# Surrogate-model predictions for known or invented materials

We ran ML-r²SCAN on amorphous SiO₂/HfO₂ with a mixed-oxide dipole layer (75% La, 25% Ga) (remark: a learned potential made the glass; this method failed a lab check; the HfO2 is largely crystalline) and found that its threshold shift is -0.517 V.
When amorphous SiO₂/HfO₂ with a mixed-oxide dipole layer (75% Ac, 25% Zr) is calculated with ML-r²SCAN (remark: a learned potential made the glass; this method failed a lab check; the HfO2 is largely crystalline), the threshold shift is -0.507 V.
When amorphous SiO₂/HfO₂ with a mixed-oxide dipole layer (75% V, 25% Sr) is calculated with ML-r²SCAN (remark: a learned potential made the glass; this method failed a lab check; the HfO2 is largely crystalline), the threshold shift is -0.470 V.
We ran ML-r²SCAN on amorphous SiO₂/HfO₂ with a mixed-oxide dipole layer (75% Sr, 25% Zr) (remark: a learned potential made the glass; this method failed a lab check; the HfO2 is largely crystalline) and found that its threshold shift is -0.946 V.
When amorphous SiO₂/HfO₂ with a mixed-oxide dipole layer (50% Mg, 50% V) is calculated with ML-r²SCAN (remark: a learned potential made the glass; this method failed a lab check; the HfO2 is largely crystalline), the threshold shift is -0.202 V.
We ran ML-r²SCAN on amorphous SiO₂/HfO₂ with a mixed-oxide dipole layer (75% Mo, 25% Ca) (remark: a learned potential made the glass; this method failed a lab check; the HfO2 is largely crystalline) and found that its threshold shift is -0.419 V.
We ran ML-r²SCAN on amorphous SiO₂/HfO₂ with a mixed-oxide dipole layer (50% Ga, 50% Pr) (remark: a learned potential made the glass; this method failed a lab check; the HfO2 is largely crystalline) and found that its threshold shift is -0.331 V.
When amorphous SiO₂/HfO₂ with a mixed-oxide dipole layer (75% Th, 25% Ga) is calculated with ML-r²SCAN (remark: a learned potential made the glass; this method failed a lab check; the HfO2 is largely crystalline), the threshold shift is -0.291 V.
When amorphous SiO2/HfO2 with an oxide layer of 75% Sr and 25% Ac is calculated with ML-r²SCAN (remark: a learned potential made the glass; this method failed a lab check; the HfO2 is largely crystalline), the threshold shift is -1.047 V.
We ran ML-r²SCAN on amorphous SiO₂/HfO₂ with a mixed-oxide dipole layer (75% Zr, 25% Nb) (remark: a learned potential made the glass; this method failed a lab check; the HfO2 is largely crystalline) and found that its threshold shift is -0.087 V.
We ran ML-r²SCAN on amorphous SiO₂/HfO₂ with a mixed-oxide dipole layer (75% In, 25% Sn) (remark: a learned potential made the glass; this method failed a lab check; the HfO2 is largely crystalline) and found that its threshold shift is -0.126 V.
When amorphous SiO₂/HfO₂ with a mixed-oxide dipole layer (50% Dy, 50% Tl) is calculated with ML-r²SCAN (remark: a learned potential made the glass; this method failed a lab check; the HfO2 is largely crystalline), the threshold shift is -0.796 V.
When amorphous SiO₂/HfO₂ with a mixed-oxide dipole layer (75% Li, 25% W) is calculated with ML-r²SCAN (remark: a learned potential made the glass; this method failed a lab check; the HfO2 is largely crystalline), the threshold shift is -0.804 V.
When amorphous SiO2/HfO2 with an oxide layer of 75% Y and 25% Sc is calculated with ML-r²SCAN (remark: a learned potential made the glass; this method failed a lab check; the HfO2 is largely crystalline), the threshold shift is -0.332 V.
We ran ML-r²SCAN on amorphous SiO₂/HfO₂ with a mixed-oxide dipole layer (75% Tb, 25% V) (remark: a learned potential made the glass; this method failed a lab check; the HfO2 is largely crystalline) and found that its threshold shift is -0.314 V.
We ran ML-r²SCAN on amorphous SiO₂/HfO₂ with a mixed-oxide dipole layer (50% Ge, 50% Zr, 10.9×10¹⁴ cations/cm²) (remark: a learned potential made the glass; this method failed a lab check; the HfO2 is largely crystalline) and found that its threshold shift is -0.083 V.
When amorphous SiO₂/HfO₂ with a mixed-oxide dipole layer (75% Gd, 25% Yb) is calculated with ML-r²SCAN (remark: a learned potential made the glass; this method failed a lab check; the HfO2 is largely crystalline), the threshold shift is -0.418 V.
We ran ML-r²SCAN on amorphous SiO₂/HfO₂ with a mixed-oxide dipole layer (75% Li, 25% P) (remark: a learned potential made the glass; this method failed a lab check; the HfO2 is largely crystalline) and found that its threshold shift is -0.783 V.
We ran ML-r²SCAN on amorphous SiO₂/HfO₂ with a mixed-oxide dipole layer (50% Ba, 50% Tc) (remark: a learned potential made the glass; this method failed a lab check; the HfO2 is largely crystalline) and found that its threshold shift is -0.876 V.
We ran ML-r²SCAN on amorphous SiO₂/HfO₂ with a mixed-oxide dipole layer (75% Ac, 25% Eu) (remark: a learned potential made the glass; this method failed a lab check; the HfO2 is largely crystalline) and found that its threshold shift is -0.587 V.
When amorphous SiO₂/HfO₂ with a mixed-oxide dipole layer (75% Ho, 25% Lu) is calculated with ML-r²SCAN (remark: a learned potential made the glass; this method failed a lab check; the HfO2 is largely crystalline), the threshold shift is -0.314 V.
We ran ML-r²SCAN on amorphous SiO2/HfO2 with an oxide layer of 75% P and 25% Sn (remark: a learned potential made the glass; this method failed a lab check; the HfO2 is largely crystalline) and found that its threshold shift is -0.425 V.
When amorphous SiO2/HfO2 with an oxide layer of 75% Be and 25% Y is calculated with ML-r²SCAN (remark: a learned potential made the glass; this method failed a lab check; the HfO2 is largely crystalline), the threshold shift is -0.070 V.
When MoO_x-inserted amorphous SiO₂/HfO₂ at a cation dose of 10.9×10¹⁴ cm⁻² is calculated with ML-r²SCAN (remark: a learned potential made the glass; this method failed a lab check; the HfO2 is largely crystalline), the threshold shift is -0.245 V.
We ran ML-r²SCAN on amorphous SiO2/HfO2 with an oxide layer of Tm, at 10.9×10¹⁴ cations/cm² (remark: a learned potential made the glass; this method failed a lab check; the HfO2 is largely crystalline) and found that its threshold shift is -0.244 V.
When amorphous SiO₂/HfO₂ with a mixed-oxide dipole layer (75% Ag, 25% P) is calculated with ML-r²SCAN (remark: a learned potential made the glass; this method failed a lab check; the HfO2 is largely crystalline), the threshold shift is -0.903 V.
We ran ML-r²SCAN on amorphous SiO₂/HfO₂ with a mixed-oxide dipole layer (75% Th, 25% Ce) (remark: a learned potential made the glass; this method failed a lab check; the HfO2 is largely crystalline) and found that its threshold shift is -0.440 V.
We ran ML-r²SCAN on amorphous SiO₂/HfO₂ with a mixed-oxide dipole layer (75% Ce, 25% Yb) (remark: a learned potential made the glass; this method failed a lab check; the HfO2 is largely crystalline) and found that its threshold shift is -0.405 V.
When amorphous SiO2/HfO2 with an oxide layer of 50% Li and 50% P is calculated with ML-r²SCAN (remark: a learned potential made the glass; this method failed a lab check; the HfO2 is largely crystalline), the threshold shift is -0.735 V.
When amorphous SiO₂/HfO₂ with a mixed-oxide dipole layer (50% Cs, 50% Zr) is calculated with ML-r²SCAN (remark: a learned potential made the glass; this method failed a lab check; the HfO2 is largely crystalline), the threshold shift is -1.140 V.
We ran ML-r²SCAN on amorphous SiO₂/HfO₂ with a mixed-oxide dipole layer (75% Ac, 25% Cl) (remark: a learned potential made the glass; this method failed a lab check; the HfO2 is largely crystalline) and found that its threshold shift is -0.610 V.
We ran ML-r²SCAN on amorphous SiO2/HfO2 with an oxide layer of 50% Lu and 50% Ta (remark: a learned potential made the glass; this method failed a lab check; the HfO2 is largely crystalline) and found that its threshold shift is -0.075 V.